Learned estimates of DFT results for possibly hypothetical materials:

We ran ML-r2SCAN+U and HSE06 on BaTi6V2Pt2O20 [P1] and found that its static dielectric constant is 24.4.

We ran ML-r2SCAN on Gd2GaSbO7 [P21/m] and found that its static dielectric constant is 18.4.

We ran ML-r2SCAN on KPb2Mg2V3O12 [I4_1/acd, No. 142] and found that its static dielectric constant is 18.9.

We ran ML-r2SCAN on Al3Ti2SbSiO13 [P3, No. 143] and found that its static dielectric constant is 12.0.